Surrogate-model predictions

Compound  Space group  Case  Functional  Remark  Result
α-quartz SiO2  -  first-neighbour pair formed by Sn at a site normally held by Si and Sn occupying one Si site  ML-predicted HSE06  shallow levels aren't counted  ε(0/-1) − E_V 5.94 eV
corundum (Al2O3)  -  F occupying one O site directly beside Ba occupying one Al site  ML-predicted HSE06  shallow levels aren't counted  +2/+1 thermodynamic level (from VBM) 0.82 eV
tetragonal GeO2  -  As at a site normally held by O and a single Mg atom replacing Ge side by side  estimated HSE06  shallow levels aren't counted  E(+5/+3) − E_VBM 0.76 eV
β-Ga2O3  -  substitutional Sc on the Ga site paired with the Fe interstitial at nearest-neighbour distance  estimated HSE06  shallow levels aren't counted  +1/0 thermodynamic level (from VBM) 3.66 eV
ZB GaAs  -  first-neighbour pair formed by substitutional C on the Ga site and Na at a site normally held by Ga  ML-predicted HSE06  shallow levels aren't counted  transition level above valence band (0/-1) 0.2 eV
monoclinic HfO2  -  Ti_Hf-Fe_i complex  ML-estimated HSE06  shallow levels aren't counted  thermodynamic charge transition level (+3/+2) from the valence band 1.77 eV
4H-SiC  -  N at a site normally held by Si directly beside an extra Be atom between lattice sites  surrogate HSE06  shallow levels aren't counted  ε(0/-1) above the valence band maximum 2.55 eV
monoclinic ZrO2  P21/c  Co_i defect directly beside one N atom in an interstitial position  ML-predicted HSE06  shallow levels aren't counted  -1/-2 thermodynamic level (from VBM) 4.39 eV
litharge-type SnO  -  nearest-neighbor pair of an oxygen vacancy and iron at a tin site  surrogate HSE06  shallow levels aren't counted  +2/+1 level, VBM-referenced 0.25 eV
Si  -  complex of substitutional titanium and vanadium at an interstitial site  surrogate HSE06  shallow levels aren't counted  transition level above valence band (+2/+1) 0.4 eV
wurtzite ZnO  -  nearest-neighbour pair of the Hf_Zn substitutional defect and one Cl atom in an interstitial position  surrogate HSE06  shallow levels aren't counted  +3/+2 level, VBM-referenced 2.35 eV
wurtzite GaN  -  titanium replacing a gallium atom beside an As_N substitution  ML-HSE06  shallow levels aren't counted  +1/0 thermodynamic level (from VBM) 2.75 eV